Machine-learning estimates, not calculations

Within ML-r2SCAN+rVV10, Fddd RuAl2(001) on R-3c AlF3(0001) is found to have an ideal work of separation of 0.88 J/m2.